rhombohedral BiCd2O6Pa (R3) was studied in ML-HSE06, where its static ε_r equals 29.7. Within ML-r2SCAN+rVV10 with HSE06 band edges, an orthorhombic YAlO3(100)/InSe(0001) [P63/mmc] stack is found to have a VBM of the film relative to the substrate of -2.06 eV. Bi and V on each other's sites in Bi2VO6 (Pc) (charge: 0) was studied in ML-r2SCAN, where its antisite pair formation energy (nearby sites) equals 1.17 eV. a (10-10)-oriented hexagonal GaPTi surface (P-62m) was studied in ML-r2SCAN+rVV10, where its γ_surf equals 1.36 J/m². Within ML-PBEsol, triclinic N5Nb4Se15Ti16 (P-1) is found to have an estimated electronic band gap of 0.00 eV. amorphous ZrO2-HfO2-TiO2 (38 mol% HfO2 and 15 mol% TiO2, balance ZrO2) was studied in ML-r2SCAN (remark: a learned potential made the glass), where its static relative permittivity equals 22.4. amorphous As44Al42Ti14 oxide was studied in ML-HSE06 (remark: a learned potential made the glass), where its estimated energy gap including band tails equals 4.47 eV. Within ML-PBEsol, tetragonal diniobium nitride (Nb2N) (P42/mnm) is found to have a compression modulus of 272 GPa.